Surrogate-model predictions

formula; functional; remark; W_sep [J/m²]
Fd-3m LaRu2(110) on P63/mmc WS2(0001); ML-predicted r2SCAN+rVV10; this method failed a lab check: work of separation; 1.5
trigonal CaMg2Bi2(0001) deposited on silica(101) (P4_12_12); ML-predicted r2SCAN+rVV10; -; 1.9
hexagonal tungsten carbide (10-10) deposited on tetragonal tantalum arsenide (001); ML-predicted r2SCAN+rVV10; -; 5.1
cubic rubidium selenide (111) deposited on trigonal magnesium chloride (0001); ML-predicted r2SCAN+rVV10; -; 0.2
hexagonal AuSn(10-11) deposited on rutile ruthenium dioxide (110); ML-predicted r2SCAN+rVV10; -; 1.8
hexagonal niobium nitride (10-10) deposited on orthorhombic molybdenum trioxide (100); ML-predicted r2SCAN+rVV10; this method failed a lab check: work of separation; 0.4
fcc aluminum(100) deposited on β-Mo2N(001); ML-predicted r2SCAN+rVV10; -; 2.8
cubic neodymium monoselenide (100) deposited on lorándite TlAsS2(001); ML-predicted r2SCAN+rVV10; this method failed a lab check: work of separation; 1.1
orthorhombic V2B3(111) deposited on hexagonal cobalt(10-10); ML-predicted r2SCAN+rVV10; -; 3.9
Pm-3m HoTl(111) on 4H SiC(0001)A; ML-predicted r2SCAN+rVV10; this method failed a lab check: work of separation; 3.7
P4/nmm PaAs2(001) on R-3m NaYS2(0001); ML-predicted r2SCAN+rVV10; this method failed a lab check: work of separation; 0.3
orthorhombic CaTi2O4(001) deposited on rhombohedral nickel carbide (01-12); ML-predicted r2SCAN+rVV10; -; 2.3
trigonal thulium oxysulfide (0001) deposited on cubic strontium selenide (100); ML-predicted r2SCAN+rVV10; -; 0.6
B2 HoRh(110) deposited on orthorhombic calcium zirconate (100); ML-predicted r2SCAN+rVV10; this method failed a lab check: work of separation; 1.9
Cmcm Gd3NbO7(010) on Cmc21 Bi2GeO5(100); ML-predicted r2SCAN+rVV10; -; 1.5
tetragonal niobium phosphide (001) deposited on CsCl-type SmRh(111); ML-predicted r2SCAN+rVV10; -; 3.6
L10 platinum manganese (101) deposited on L12 VIr3(111); ML-predicted r2SCAN+rVV10; -; 4.9
orthorhombic Hf3AlN(001) deposited on hexagonal SrCuAs(11-20); ML-predicted r2SCAN+rVV10; this method failed a lab check: work of separation; 1.9
rutile iridium oxide (100) deposited on fluorite-type nickel disilicide (110); ML-predicted r2SCAN+rVV10; -; 3.1
fcc aluminum(100) deposited on tetragonal AgYTe2(101); ML-predicted r2SCAN+rVV10; this method failed a lab check: work of separation; 0.8
fcc gold(100) deposited on monoclinic Ni3Sn4(20-1); ML-predicted r2SCAN+rVV10; -; 2.2
monoclinic zinc tungstate (010) deposited on trigonal calcium magnesium nitride (10-11); ML-predicted r2SCAN+rVV10; -; 1.1
orthorhombic dimolybdenum carbide (111) deposited on fcc rhodium(111); ML-predicted r2SCAN+rVV10; -; 4.5
Ir(001) on W2C(111) (ζ-Fe2N structure); ML-predicted r2SCAN+rVV10; this method has passed no lab check, and failed one on pairs that react; 4.8